Output of a DFT surrogate for possibly hypothetical materials (not calculations)

Crystal  Method  Remark  Predicted Tauc gap [eV]
a-Cu$_{11}$Ge$_{40}$Te$_{49}$  ML-r2SCAN with HSE06's shift  a learned potential made the glass; this method failed a lab check  0.43